Estimates, from a fitted model

# ML-estimated volume per atom V₀ [Å^3]; ML-estimated coefficient of thermal expansion [10⁻⁶/K]; ML-estimated melting point [K]; ML-estimated highest phonon frequency [wavenumbers]
In₀.₇Ga₀.₃N is 14.1 4.5 1716 660
CdSiH₄SeN is 14.7 20.3 572 2400
PrBO₄ is 11.7 12.1 1482 1200
CsC₃O₃ (C2/m, #12) is 15.4 25.6 751 2000
SrZrGe2O7 (P-1) is 13.8 4.8 1802 910
Zn8Cl3O10 (I4/mmm) is 14.6 17.6 1225 770
Mg₃MnO₂(FeO₃)₂ is 10.2 9.2 1796 680
KEuSb₄O₁₂ is 13.7 7.2 1617 840
NaAlZnF₆ is 11.6 14.1 1099 640
K₃Nb₂Ag₃Se₈ (C2/c, #15) is 29 25.2 997 300
SiV2C4S2I2O6 (P21/c) is 20 14.0 880 1600
KY(SO₄)₂ is 13.4 17.8 1133 1200
Eu(RuSi)2 (I4/mmm) is 17.4 10.5 1918 410
YbSi₇Pd₃ is 16.1 10.7 1353 430
Cd₅As₃O₁₂F is 13.4 10.0 1432 940
La₃MgCrSe₇ is 25 12.7 1614 290
Mg3Ge2 (P42/nmc) is 21 17.0 1137 290
Sr2LaTa0.97V0.03S6 is 24 13.2 1681 400
CaHN is 12.4 13.2 1089 3200
CsSbTe₄ is 40 26.5 729 190
CsGdCd0.95Hg0.05Te3 is 37 21.3 1320 170
Ce₅C₁.₉₉N₀.₀₁Cl₉ is 25 16.7 1262 500
PF₃ is 17.5 35.9 184 910
Sn26H12Cl4GaO2Se12 is 24 17.3 647 1400